Values estimated by a neural network (not simulated directly).

1. tetragonal YSn2S3 (I4/mmm, No. 139): ML-r2SCAN+rVV10 free-carrier plasma frequency 3.7 eV
2. Ca6Zn5Cu6P9Pt21 (I4/mmm): ML-DFT-r2SCAN free-carrier plasma frequency 2.9 eV
3. Be2TiTe4 (C2/m): ML-DFT-r2SCAN free-carrier plasma frequency 1.2 eV
4. BaIrZn3 (Imma): ML-DFT-r2SCAN free-carrier plasma frequency 3.3 eV